Estimates, from a fitted model

- Im-3 BaSi<sub>4</sub>Co<sub>3</sub>O<sub>12</sub>: ML-estimated elastic constant c11 ~ 173 GPa